Machine-learning estimates, not calculations

## monoclinic HfO2, Mn at an interstitial site as a nearest neighbour of Ti on the Hf sublattice
ML-estimated HSE06 results
remark: shallow levels aren't counted
transition level above valence band (-2/-3): 5.53 eV